Estimated by a model fitted to DFT

InGaZnO4 [P2/m], 1NN complex of the As_Zn substitutional defect with Sc on the Zn sublattice, an ordered alloy
functional: ML-estimated HSE06
binding energy for all-neutral constituents: -0.16 eV

zinc-blende GaAs [F-43m], Te on As's site next to Ti on Ga's site
functional: ML-estimated HSE06
charge-neutral pair binding energy: 0.15 eV

HfSiO4 [I41/amd], Be_Si-H_i complex
functional: ML-HSE06
fixed-charge binding energy (q = +2): 0.66 eV

CuAu-type InGaAs2, one Zn atom in place of a host In atom and Na occupying one In site on neighbouring sites, an ordered alloy
functional: surrogate HSE06
equilibrium binding energy at the valence band's top: 0.2 eV

wurtzite GaN [P63mc], Mo substituting for Ga with an extra Li atom between lattice sites as its nearest neighbour
functional: estimated HSE06
charge-conserving binding energy for Mo_Ga(+2) + Li_i(+1) → Mo_Ga–Li_i(+3): -0.83 eV

molybdenite (MoS2) [P63/mmc], Fe interstitial beside substitutional Se on the S sublattice
functional: surrogate HSE06
neutral binding energy: -0.03 eV

quartz-type GeO2, C at a site normally held by Ge as a nearest neighbour of F substituting for O
functional: surrogate HSE06
fixed-charge binding energy (q = +1): 1.41 eV

wurtzite ZnO [P63mc], Cl at an O site next to a Nb_Zn substitution
functional: ML-predicted HSE06
binding energy (positive if they attract) (Cl_O(+1) + Nb_Zn(+2) → Cl_O–Nb_Zn(+3)): -1.19 eV